| formula | symmetry | functional | remark | result |
|---|---|---|---|---|
| Te2Ru3Rh3 | C222 | ML-OFR2 | - | estimated electronic band gap 0.00 eV |
| glassy Al0.4Ti0.38P0.22Ox | - | ML-r2SCAN+rVV10 | a learned potential made the glass | elastic modulus (E) 101 GPa |